crystal, theory, interface dipole (ID) [eV]
orthorhombic SrCO3 (001)/trigonal MgCl2 (0001) junction, ML-r2SCAN+rVV10, 0.25
monoclinic NbSb2 (001)/tetragonal K2PtCl4 (100) junction, ML-r2SCAN+rVV10, 1.44
cubic TmIn3 (111)/rhombohedral Ba3V2O8 (01-12) junction, ML-r2SCAN+rVV10, 1.69
orthorhombic PbCl2 (001)/cubic SrTe (100) junction, ML-r2SCAN+rVV10, 0.12
cubic Au (111)/orthorhombic Zn2SnO4 (101) [spinel (111)] junction, ML-r2SCAN+rVV10, 0.44
tetragonal In (001)/rhombohedral Y6WO12 (10-11) junction, ML-r2SCAN+rVV10, 0.90
tetragonal HfO2 (100)/cubic GaAs (100) junction, ML-r2SCAN+rVV10, -1.62
hexagonal TaSi2 (10-10)/tetragonal BaS3 (101) junction, ML-r2SCAN+rVV10, -0.03
"cubic K (110)/tetragonal CdZnTe2 (100) [zincblende (110)] junction, coincidence cell 2", ML-r2SCAN+rVV10, -1.72
cubic PbSe (100)/hexagonal Ba4Ta2O9 (0001) junction, ML-r2SCAN+rVV10, 2.59
tetragonal BiOI (001)/tetragonal Sr2TiO4 (001) junction, ML-r2SCAN+rVV10, 0.45
"monoclinic Pt6Si5 (001)/cubic HfO2 (110) junction, coincidence cell 2", ML-r2SCAN+rVV10, 2.42
P63/mmc Na3As(10-11) on Aem2 Bi2TeO5(100), ML-r2SCAN+rVV10, -0.93
tetragonal FeGa3 (001)/orthorhombic Rh2O3 (001) junction, ML-r2SCAN+rVV10, -1.54
hexagonal MoS2 (0001)/hexagonal SrCuAs (0001) junction, ML-r2SCAN+rVV10, 2.76
trigonal Sc2C (0001)/triclinic In4Sn3O12 (001) junction, ML-r2SCAN+rVV10, -0.49
Fm-3m Mg2Ge(110) on I-42m Cu2HgSiTe4(110), ML-r2SCAN+rVV10, -0.74
"monoclinic NdS2 (100)/monoclinic Cu2GeSe3 (010) junction, coincidence cell 2", ML-r2SCAN+rVV10, -0.19
cubic MgCu2 (111)/cubic Rb2SnCl6 (111) junction, ML-r2SCAN+rVV10, -0.05
Fm-3m Pd(100) on Fddd Sc2S3(001), ML-r2SCAN+rVV10, 0.63
"trigonal Te (10-10)/orthorhombic Sb2Se3 (100) junction, coincidence cell 2", ML-r2SCAN+rVV10, 0.03
tetragonal Cu2ZnGeS4 (001)/cubic CaS (100) junction, ML-r2SCAN+rVV10, 0.87
rhombohedral ZnPdF6 (01-12)/trigonal HfSe2 (0001) junction, ML-r2SCAN+rVV10, 1.61
Cmcm YGe3(010) on Fm-3m RbI(100), ML-r2SCAN+rVV10, 1.34
TaN (10-11) (P-6m2)/tetragonal CuGaS2 (110) junction, ML-r2SCAN+rVV10, -0.50
tetragonal AgInS2 (110)/tetragonal MgGeP2 (110) junction, ML-r2SCAN+rVV10, 0.32
tetragonal HfSiO4 (100)/tetragonal CuInSe2 (110) junction, ML-r2SCAN+rVV10, -0.04
monoclinic HfZrO4 (001) [ferroelectric hafnia (100)]/orthorhombic LaAsTe (001) junction, ML-r2SCAN+rVV10, 0.51
cubic BaZrO3 (110)/orthorhombic Te2SO7 (010) junction, ML-r2SCAN+rVV10, 0.24
"tetragonal FePt (001)/tetragonal HfO2 (001) junction, coincidence cell 3", ML-r2SCAN+rVV10, 0.00
monoclinic HfTe3 (001)/cubic MgSe2 (100) junction, ML-r2SCAN+rVV10, -0.20
orthorhombic YGe3 (001)/monoclinic La2SiO5 (10-1) junction, ML-r2SCAN+rVV10, 0.80